Nb3Mn3AgSnB [Cm]
functional: ML-PBEsol
maximum local moment m<sub>max</sub>: 1.70 Bohr magnetons